ML-DFT (r2SCAN) gives amorphous Si48Sr27Sc19Y6 oxide (remark: a learned potential made the glass) a formation energy per atom (ΔE$_{f}$) of -3.3 eV per atom.

ML-r2SCAN+rVV10 with HSE06 band edges gives In(101) on MgSiN2(100) (β-NaFeO2 structure) a Schottky barrier to the conduction band of 3.1 eV.